NiRh₄Zn₅ (P4/mmm)
functional: ML-r²SCAN
spin polarisation of current: 10 %

Cu₃Si₂ (P4/mbm)
functional: ML-r²SCAN
spin polarisation of current: 16 %